Estimated by a model fitted to DFT

When vanadium migration by the vacancy mechanism in SiC (space group P63mc) (4H, on Si's site, paired with a vacancy of Si, charge +1) is calculated with ML-predicted DFT (r2SCAN), the migration barrier is 5.69 eV.

When migration of the Cr interstitial in α-quartz GeO2 (net charge 0) is calculated with ML-estimated hybrid DFT (HSE06), the migration barrier is 0.81 eV.

We ran ML-predicted DFT (r2SCAN) on V_Ga-mediated Zr_Ga diffusion in zinc-blende GaSb (doubly negative) and found that its migration barrier is 1.87 eV.

When migration of the Ta interstitial in zinc-blende ZnS (triply positive) is calculated with ML-predicted hybrid DFT (HSE06), the migration barrier is 1.41 eV.

When V_B-mediated Ti_B diffusion in zinc-blende BAs (singly negative) is calculated with ML-DFT (r2SCAN), the migration barrier is 3.41 eV.

When migration of the Pd interstitial in rutile SnO2 (singly positive) is calculated with estimated DFT (r2SCAN), the migration barrier is 0.4 eV.

We ran surrogate DFT (r2SCAN) on Ni migration by the interstitial mechanism in GaN (space group P63mc) (wurtzite, charge +3) and found that its migration barrier is 1.46 eV.

When migration of the Ba interstitial in rutile TiO2 (doubly positive) is calculated with ML-predicted DFT (r2SCAN), the migration barrier is 1.79 eV.

We ran ML-predicted DFT (r2SCAN) on V_O-mediated As_O diffusion in corundum Al2O3 (singly positive) and found that its migration barrier is 3.07 eV.

When V_O-mediated Te_O diffusion in α-quartz SiO2 (singly positive) is calculated with ML-hybrid DFT (HSE06), the migration barrier is 4.6 eV.

We ran ML-hybrid DFT (HSE06) on migration of the Mo interstitial in zinc-blende AlAs (singly positive) and found that its migration barrier is 1.61 eV.

When migration of the Pd interstitial in tetragonal ZrO2 (doubly positive) is calculated with ML-estimated DFT (r2SCAN), the migration barrier is 2.23 eV.

We ran ML-hybrid DFT (HSE06) on In migration by the interstitial mechanism in ZnSe (space group F-43m) (zinc-blende, charge +3) and found that its migration barrier is 1.34 eV.

We ran estimated DFT (r2SCAN) on migration of the F interstitial in zinc-blende ZnTe (singly positive) and found that its migration barrier is 0.99 eV.

We ran ML-estimated DFT (r2SCAN) on migration of the Nb interstitial in wurtzite ZnO (triply positive) and found that its migration barrier is 1.14 eV.

When V_O-mediated I_O diffusion in rhombohedral LiTaO3 (singly positive) is calculated with ML-DFT (r2SCAN), the migration barrier is 3.46 eV.

We ran surrogate DFT (r2SCAN) on migration of the Pd interstitial in zinc-blende InP (singly positive) and found that its migration barrier is 0.47 eV.

We ran ML-estimated hybrid DFT (HSE06) on migration of the Mn interstitial in cuprite Cu2O (doubly positive) and found that its migration barrier is 0.47 eV.

We ran estimated hybrid DFT (HSE06) on migration of the C interstitial in zinc-blende GaP (singly negative) and found that its migration barrier is 1.03 eV.

We ran surrogate DFT (r2SCAN) on Cl migration by the interstitial mechanism in Si (space group Fd-3m) (diamond-cubic, charge -1) and found that its migration barrier is 1.29 eV.

When migration of the Sb interstitial in diamond-cubic C (singly positive) is calculated with ML-DFT (r2SCAN), the migration barrier is 5.34 eV.

We ran ML-predicted DFT (r2SCAN) on O migration by the vacancy mechanism in NiSi2 (space group Fm-3m) (fluorite-type, on Si's site, paired with a vacancy of Si) and found that its migration barrier is 1.79 eV.

When migration of the As interstitial in rhombohedral LaAlO3 (singly positive) is calculated with estimated DFT (r2SCAN), the migration barrier is 1.36 eV.

When migration of the Au interstitial in wurtzite BeO (singly positive) is calculated with ML-DFT (r2SCAN), the migration barrier is 0.77 eV.